Rough figures, taken from calculations and perturbed at random

wurtzite GaN, Mn-on-Ga substitution as a nearest neighbour of Al at a site normally held by Ga
functional: approximate HSE06
+1/0 charge-state transition energy above the VBM: 0.72 eV

HfZrO4 (space group Pc), W on the Hf site paired with Y in place of one Zr atom, an ordered alloy
functional: approximate HSE06
remark: some electrons of W_Hf–Y_Zr(-5) may be the host's own; some electrons of W_Hf–Y_Zr(-7) may be the host's own; W_Hf–Y_Zr(-7) may not be converged
ε(-5/-7) above the valence band maximum: 5.6 eV

monoclinic HfO2 (space group P21/c), In on Hf's site next to Lu on Hf's site
functional: approximate HSE06
remark: the host may rearrange around In_Hf–Lu_Hf(0)
0/-2 ionization level above the VBM: 1.08 eV

rock-salt MgO, first-neighbour pair formed by Na at a site normally held by Mg and N substituting for O
functional: approximate HSE06
ε(-1/-2) referenced to the valence band edge: 3.49 eV

hexagonal La2O3, C_O substitution
functional: approximate HSE06
remark: the host may rearrange around C_O(+6); C_O(+6) may not be converged; the host may rearrange around C_O(+4)
ε(+6/+4) − E_V: 2.41 eV

wurtzite AlN (space group P63mc), Sc_Al-V_Al complex
functional: approximate HSE06
remark: Sc_Al–v_Al can rearrange into a lower defect
(-1/-2) level measured from the valence band maximum: 2.7 eV

4H-SiC (space group P63mc), substitutional As on the Si sublattice paired with a Be atom occupying a Si site
functional: approximate HSE06
remark: at or just beyond a band edge in HSE06
transition level above valence band (+1/0): -0.08 eV

silicon, Au on Si's site next to interstitial Fe
functional: approximate HSE06
remark: at or just beyond a band edge in HSE06
transition level above valence band (+2/+1): 0.67 eV

α-Al2O3 (space group R-3c), substitutional La on the Al sublattice next to Si on the Al site
functional: approximate HSE06
+1/-1 thermodynamic level (from VBM): 7.35 eV

hafnon, HfSiO4, complex of Al substituting for Si and N substituting for O
functional: approximate HSE06
remark: the host may rearrange around Al_Si–N_O(+2)
transition level above valence band (+3/+2): 2.11 eV

β-Si3N4 (space group P63/m), magnesium at a silicon site paired with substitutional titanium on the silicon sublattice
functional: approximate HSE06
remark: some electrons of Mg_Si–Ti_Si(-3) may be the host's own
position of the -2/-3 level above the VBM: 4.77 eV